{"compound": "H26AuC32IN2O6", "space_group": "P21, no. 4", "method": "ML-r²SCAN+rVV10", "hole effective mass m_h* [m_0]": 9.2}
{"compound": "Cd3AsBr2Cl", "space_group": "Pm, no. 6", "method": "ML-r²SCAN+rVV10", "hole effective mass m_h* [m_0]": 0.48}
{"compound": "KVMoO6", "space_group": "Cm, no. 8", "method": "ML-HSE06 with spin-orbit coupling where it matters, averaged at 300 K, over all directions", "⟨m_h*⟩ (HSE06) [m_0]": 4.6}
{"compound": "ordered CsNa0.5K0.5TeO3", "space_group": "P-3m1, no. 164", "method": "ML-r²SCAN", "hole effective mass m_h* [m_0]": 5.6}
{"compound": "ordered Rb1.5Cs0.5CeSe3", "space_group": "P-4m2, no. 115", "method": "ML-r²SCAN+rVV10", "hole effective mass m_h* [m_0]": 2.37}
{"compound": "KB5O7(OH)2·H2O", "space_group": "P21/c", "method": "ML-r²SCAN+rVV10", "hole effective mass m_h* [m_0]": 17.2}
{"compound": "K2SiSe3", "space_group": "P-1, no. 2", "method": "ML-r²SCAN+rVV10", "hole effective mass m_h* [m_0]": 2.79}
{"compound": "ordered Mg0.75Zn0.25Se", "space_group": "P-43m, no. 215", "method": "ML-r²SCAN, averaged at 300 K, over all directions", "average hole effective mass [m_0]": 1.17}
{"compound": "InLaSeO3F3", "space_group": "P-1, no. 2", "method": "ML-r²SCAN+rVV10", "hole effective mass m_h* [m_0]": 5.8}
{"compound": "Si12H13B2N", "space_group": "P-1, no. 2", "method": "ML-r²SCAN+rVV10", "hole effective mass m_h* [m_0]": 1.66}
{"compound": "TlSbGaH6", "space_group": "P312, no. 149", "method": "ML-r²SCAN", "hole effective mass m_h* [m_0]": 0.69}
{"compound": "La4Zr3O12", "space_group": "P1", "method": "ML-r²SCAN", "hole effective mass m_h* [m_0]": 8.1}
{"compound": "C12H18N4O6", "space_group": "P21/c, no. 14", "method": "ML-r²SCAN+rVV10", "hole effective mass m_h* [m_0]": 9.9}
{"compound": "Cs2SeO4", "space_group": "R-3m, no. 166", "method": "ML-r²SCAN", "hole effective mass m_h* [m_0]": 11.0}
{"compound": "Cs3Tm2Cu4Br13", "space_group": "Pn-3, no. 201", "method": "ML-r²SCAN+rVV10", "hole effective mass m_h* [m_0]": 9.6}
{"compound": "C16H12O2S", "space_group": "Aem2", "method": "ML-r²SCAN+rVV10", "hole effective mass m_h* [m_0]": 6.5}